Approximate values: calculated results with some random noise added.

When Sn on In's site next to a vacancy of As in CuAu-I ordered InGaAs2 (P-4m2, an ordered alloy) is treated with approximate HSE06, the binding energy of the complex for (Sn_{In}-V_{As}) (q = +2) formed from Sn_{In} (q = +1) + V_{As} (q = +1) (positive = bound) is 0.00 eV.
We consider Cu(001) on SiO2(110) (rutile structure), for which the approximate r²SCAN+rVV10 with HSE06 band edges n-SBH is about 3.34 eV.
Method: approximate r²SCAN; property: metastable (1+/0) CTL above the VBM; structure: a Hf–H defect pair (Hf_{Ge}–Hᵢ) in alpha-quartz germanium dioxide; value: 4.55 eV.
According to approximate r²SCAN+rVV10 with HSE06 band edges, the valence band step from YPtSb to CuGaSe₂ for I-42d CuGaSe2(110) on F-43m YPtSb(110) equals about -0.2 eV.
For the E_mig along [0 0 1] for Moᵢ diffusion in alumina (R-3c, corundum, q=+3, unpaired electrons: 3) (remark: 1 of the search's elastic bands or relaxations gave no result, which could hide a lower path), the approximate r²SCAN value is about 3.86 eV.
For the In₀.₅Al₀.₅P/In₀.₅Ga₀.₅P(001) interface, the valence band step from In₀.₅Ga₀.₅P to In₀.₅Al₀.₅P expected from approximate HSE06 is about -0.24 eV.
The short answer is that the approximate r²SCAN+rVV10 with HSE06 band edges conduction band step from HfSe₂ to Mo₀.₇₅W₀.₂₅Te₂ for monolayer MoₓW₁₋ₓTe₂ (x = 0.75) stacked on monolayer HfSe₂ is about 0.90 eV.
Our approximate r²SCAN+rVV10 estimate of the work of separation W_sep for the cubic HfO₂(111)/Pr₂O₂S(0001) interface is 0.90 J/m2.
Result for C on O's site next to In on Hf's site in monoclinic HfO2 (P21/c), approximate PBE0 level, metastable (1+/0) CTL above the VBM: about 3.0 eV.
Method: approximate r²SCAN+rVV10 with HSE06 band edges; property: valence band step from HfS₂ to MoSTe; structure: monolayer HfS₂ stacked on monolayer MoSTe (remark: unreliable, as it has next to no gap; this method failed a lab check: barrier for holes); value: 1.4 eV.
